All results below come from a machine-learned surrogate that estimates what the named method would give; none is a calculation or measurement. Some random noise has been added.

Using ML-predicted HSE06, we find that the binding energy (energy released when two neutral defects form a neutral pair) for one Cr atom in place of a host Ca atom immediately neighbouring the F vacancy in fluorite CaF2 is 0.13 eV.
For the binding energy (cost of moving the two defects far apart, all species neutral) for the nearest-neighbour pair of the Ta interstitial and interstitial Ag in GaSb, the ML-predicted HSE06 value is 0.5 eV.
Going by ML-predicted HSE06, the defect-pair binding energy (all species neutral, positive for attraction) for the Ba-on-Ga substitution and a vacancy left by a missing P atom on neighbouring sites in zinc-blende GaP should be about 4.0 eV.
Evaluating the pairing energy (isolated neutral defects minus neutral pair, positive if bound) for the V_Sn defect and Zr occupying one Sn site in adjacent positions in the SnO2 lattice with ML-predicted HSE06 gives about -0.2 eV.
The ML-predicted HSE06 data give the binding energy (cost of moving the two defects far apart, all species neutral) for a complex of W occupying one Zr site and Cu occupying one Zr site at nearest-neighbour separation in ZrSiO4 (I41/amd) as 2.48 eV.
For Ag at an interstitial site paired with substitutional P on the Zr site at nearest-neighbour distance in ZrO2, the neutral binding energy (referenced to the two isolated neutral defects, positive if pairing is favoured) at the ML-predicted HSE06 level of theory is 1.7 eV.
Going by ML-predicted HSE06, the binding energy for a single Pd interstitial directly beside a single F atom replacing As in InGaAs2 (remark: all defects neutral) should be 1.4 eV.
The neutral binding energy (referenced to the two isolated neutral defects, positive if pairing is favoured) for the In_Ti substitutional defect as a nearest neighbour of an extra Ta atom between lattice sites in rutile TiO2, according to ML-predicted HSE06, is 3.7 eV.
Within ML-predicted HSE06, the binding energy (energy released when two neutral defects form a neutral pair) for a complex of the Hf vacancy and Na occupying one Zr site at nearest-neighbour separation in HfZrO4 comes to 0.3 eV.
Method: ML-predicted HSE06; property: neutral complex binding energy; structure: a pair of adjacent defects in MoS2 (P63/mmc) comprising an extra Hf atom between lattice sites and a single Ni atom replacing Mo; value: 4.4 eV.
Question: For the 1NN complex of Bi at a site normally held by O with substitutional Li on the Al site in α-Al2O3, what is the pair binding energy (neutral charge states, negative if unbound) in ML-predicted HSE06? Answer: 5.5 eV.
For the binding energy for α-quartz SiO2 with substitutional Bi on the Si site sitting right next to a single F interstitial (remark: all defects neutral), the ML-predicted HSE06 value is 5.5 eV.
The value we adopt for the ML-predicted HSE06 neutral-pair binding energy (positive when the pair is more stable than its separate neutral parts) of AlN containing Bi occupying one Al site and a single Si atom replacing N as nearest neighbours is about 5.43 eV.
We consider β-Ga2O3 with one Mo atom in an interstitial position sitting right next to Ta substituting for Ga, for which the ML-predicted HSE06 neutral-pair binding energy is -0.5 eV.
The value we adopt for the ML-predicted HSE06 pair binding energy (energy of the isolated neutral defects minus that of the neutral pair) of a complex of one B atom in place of a host Be atom and an empty O lattice site at nearest-neighbour separation in BeO (P63mc) is -0.2 eV.
The neutral complex binding energy for an empty La lattice site in La2O3 (P-3m1) after capturing an extra Pd atom between lattice sites, according to ML-predicted HSE06, is 5.7 eV.
With the ML-predicted HSE06 functional, the neutral complex binding energy for Bi occupying one Ti site with Mn at an interstitial site as its nearest neighbour in rutile TiO2 works out to 0.9 eV.
The predicted binding energy (separated minus paired, all defects neutral) for interstitial B immediately neighbouring one Fe atom in an interstitial position in TiO2 (P42/mnm), using ML-predicted HSE06, is about -0.90 eV.
